Compound & Space group & Method & ρ$_{0λ}$ product [×10⁻¹⁶ Ω m²] \\
\hline
IrHfSe$_{4}$ & P2/m & ML-r²SCAN+rVV10 & 30 \\
Sc$_{2}$Mo$_{3}$Si$_{4}$ & P2$_{1}$/c & ML-DFT-r2SCAN & 51 \\
NiPt$_{8}$Au$_{2}$ & C2/m & ML-DFT-r2SCAN & 12 \\
Y$_{6}$MgZn$_{2}$ & Immm & ML-DFT-r2SCAN & 41 \\
Ti$_{3}$CrO & Cmcm & ML-DFT-r2SCAN & 19 \\
BaMn3Nb3SnPd18 & Pmm2 & ML-DFT-r2SCAN & 31 \\
Ca2Nb3Se6 & C2/m & ML-DFT-r2SCAN & 51 \\
SmGa2Ge & Pnma & ML-DFT-r2SCAN & 24 \\
KNaVMoO$_{6}$ & P4/nmm & ML-DFT-r2SCAN & 32 \\
Y2ScCoAl3Ge2 & Amm2 & ML-DFT-r2SCAN & 31 \\
BiSr$_{4}$Si$_{5}$ & P4/mmm & ML-DFT-r2SCAN & 31 \\
ZrGa$_{2}$CuPd$_{7}$ & C2/m & ML-DFT-r2SCAN & 16 \\
ScMnZn$_{17}$ & R3m & ML-DFT-r2SCAN & 21 \\
Pd$_{4}$O$_{2}$Ag$_{3}$ & C2/m & ML-DFT-r2SCAN & 23 \\
Mg$_{3}$Zr$_{2}$Nb$_{4}$ & C2/m & ML-DFT-r2SCAN & 17 \\
Hf$_{3}$Nb$_{4}$P$_{2}$ & C2/m & ML-DFT-r2SCAN & 19 \\
Ti2Zn9Pt & P4/mmm & ML-DFT-r2SCAN & 16 \\
ZrPd$_{12}$Au$_{3}$ & P4/mmm & ML-DFT-r2SCAN & 13 \\
BaLaAg$_{2}$Pt$_{2}$ & P-3m1 & ML-DFT-r2SCAN & 22 \\
Co$_{2}$TaSi & Fm-3m & ML-DFT-r2SCAN & 17 \\
YAuPt$_{5}$Si$_{2}$ & C2/m & ML-DFT-r2SCAN & 21 \\
NiAuSn$_{8}$ & C222 & ML-DFT-r2SCAN & 16 \\
Sc5Pb & Cm & ML-DFT-r2SCAN & 37 \\
Zr$_{8}$O$_{2}$N$_{3}$ & C2/m & ML-DFT-r2SCAN & 24 \\
Sr$_{2}$PdTe$_{3}$Ga$_{4}$ & P-4m2 & ML-DFT-r2SCAN & 33 \\
Mn$_{2}$Ga$_{2}$Ni$_{2}$Pd$_{9}$Pt$_{9}$ & P4/mmm & ML-DFT-r2SCAN & 11 \\
RuCuAg & P4/nmm & ML-DFT-r2SCAN & 12 \\
Ru$_{4}$Rh$_{2}$Pt$_{3}$ & C2/m & ML-DFT-r2SCAN & 8 \\
ZrNbNiBi$_{2}$As & C2 & ML-DFT-r2SCAN & 39 \\
Mo$_{2}$CuAl & I4/mmm & ML-DFT-r2SCAN & 15 \\
Zn$_{6}$Ga$_{13}$Ir$_{3}$Ru$_{9}$ & P-4m2 & ML-DFT-r2SCAN & 26 \\
InLa$_{2}$Co & C2/m & ML-DFT-r2SCAN & 31 \\